Machine-learning estimates, not calculations

crystal & functional & remark & work of separation [J/m²] \\
\hline
Fd-3m YPt2(100) on Pm-3n Nb3Sn(110) & ML-predicted r²SCAN+rVV10 & - & 3.93 \\
NaScO$_2$(10-14) [R-3m]/MoTe$_2$(0001) [P6$_3$/mmc] & ML-predicted r²SCAN+rVV10 & - & 0.38 \\
Sn$_2$S$_3$(001) [Pnma]/BaF$_2$(111) [Fm-3m] & ML-predicted r²SCAN+rVV10 & - & 0.3 \\
PtSe$_2$(0001) [P-3m1]/KCuO$_2$(110) [Cmcm] & ML-predicted r²SCAN+rVV10 & this method failed a lab check: work of separation & 0.27 \\
BN(0001) [P6$_3$/mmc]/CaZn$_2$As$_2$(0001) [P-3m1] & ML-predicted r²SCAN+rVV10 & - & 0.41 \\
Ag(111) on LiCl(110) (rock salt structure) & ML-predicted r²SCAN+rVV10 & this method failed a lab check: a work of adhesion's change between two substrates & 0.44 \\
LiTl(100) [Pm-3m]/ZrB$_{12}$(100) [Fm-3m] & ML-predicted r²SCAN+rVV10 & - & 2.45 \\
I4/mcm SrS2(112) on P63/mmc MgMoN2(10-12) & ML-predicted r²SCAN+rVV10 & - & 1.17 \\
Na$_3$Sb(0001) [P6$_3$/mmc]/GdGaO$_3$(110) [Pnma] & ML-predicted r²SCAN+rVV10 & - & 1.09 \\
GaGeTe(0001) [R-3m]/Sr$_2$NI(0001) [R-3m] & ML-predicted r²SCAN+rVV10 & - & 0.17 \\
F-43m ZnTe(110) on F-43m ErNiSb(110) & ML-predicted r²SCAN+rVV10 & - & 1.54 \\
TmAu(110) [Pm-3m]/LaNi$_2$(111) [Fd-3m] & ML-predicted r²SCAN+rVV10 & - & 2.21 \\